Estimates, from a fitted model

At room temperature the ML-estimated direct gap of NiY2O4 is approximately 3.7 eV.